Surrogate-model predictions for materials that may not exist.

Ge channel with a LaTaO$_4$ dielectric by ML-r2SCAN with hybrid band edges (remark: a learned potential made the glass; this method failed a lab check) → electron tunneling barrier 2.5 eV
Al$_{0.8125}$In$_{0.1875}$P/GaP$_{0.875}$As$_{0.125}$ heterojunction on In$_{0.6875}$Ga$_{0.3125}$P(001) by ML-HSE06 + spin-orbit coupling (remark: this method failed a lab check) → valence band offset E$_v$(In$_{0.1875}$Al$_{0.8125}$P) − E$_v$(GaAs$_{0.125}$P$_{0.875}$) -0.6 eV
amorphous Zr51B46Hf3 by ML-r²SCAN (remark: a learned potential made the glass; the modulus is about 15% above a fully relaxed glass's) → modulus of elasticity 158 GPa
tetragonal GaNdSrO$_4$ (100) surface in I4mm, no. 107 by ML-r²SCAN → γ$_{surf}$ 1.3 J/m²